Surrogate-model predictions

Calculations on the bromine-aluminum pair (Br_O–Al_Hf) in HfO2 (hafnium oxide) (Pca2_1, orthorhombic) with estimated HSE yield a binding energy (positive if they attract) (Al_Hf(-1) + Br_O(-1) → Al_Hf–Br_O(-2)) of 0.89 eV. Calculations on the chlorine-nitrogen pair (Cl_i–N_O) in tetragonal TiSrO3 (I4/mcm, tetragonal) with surrogate HSE yield a binding energy (positive if they attract) (N_O(-1) + Cl_i(+1) → N_O–Cl_i(0)) of 0.44 eV. With surrogate HSE, we obtain for the cobalt-iron pair (Co_i–Fe_Al) in alpha-Al2O3 a binding energy (positive if they attract) (Fe_Al(0) + Co_i(+2) → Fe_Al–Co_i(+2)) of 0.33 eV. With ML-predicted HSE, we obtain for the scandium-chlorine pair (Sc_C–Cl_C) in 3C-SiC a binding energy (positive if they attract) (Cl_C(+2) + Sc_C(-1) → Cl_C–Sc_C(+1)) of 1.18 eV. Calculations on the potassium-indium pair (K_Ga–In_Ga) in β-Ga2O3 (C2/m, monoclinic) with ML-predicted HSE yield a binding energy (positive if they attract) (In_Ga(0) + K_Ga(+2) → In_Ga–K_Ga(+2)) of -0.03 eV. Calculations on the tin-sodium pair (Sn_Al–Na_Al) in wurtzite AlN (P6_3mc, hexagonal) with ML-estimated HSE yield a binding energy (positive if they attract) (Fermi level at the conduction band's bottom) of -0.53 eV. With surrogate HSE, we obtain for the sodium-chlorine pair (Na_i–Cl_N) in wurtzite GaN a binding energy (positive if they attract) (between neutral defects) of 0.16 eV. Calculations on the lithium-copper pair (Li_i–Cu_i) in diamond (C) with ML-estimated HSE yield a binding energy (positive if they attract) (Cu_i(+1) + Li_i(+1) → Cu_i–Li_i(+2)) of -0.47 eV. Calculations on the sodium-chlorine pair (Na_i–Cl_Te) in cubic ZnTe with ML-estimated HSE yield a binding energy (positive if they attract) (Cl_Te(+1) + Na_i(+1) → Cl_Te–Na_i(+2)) of -0.17 eV. With ML-HSE, we obtain for the lithium-chlorine pair (Li_i–Cl_N) in hexagonal BN a binding energy (positive if they attract) (Cl_N(0) + Li_i(-1) → Cl_N–Li_i(-1)) of 2.78 eV. With ML-HSE, we obtain for Cu on Sc's site next to Se on O's site in cubic Sc2O3 (Ia-3) a binding energy (positive if they attract) (Cu_Sc(0) + Se_O(0) → Cu_Sc–Se_O(0)) of 2.32 eV. Calculations on Sr on Si's site next to a vacancy of O in alpha-quartz SiO2 (P3221) with estimated HSE yield a binding energy (positive if they attract) (Sr_Si(0) + v_O(0) → Sr_Si–v_O(0)) of 5.84 eV.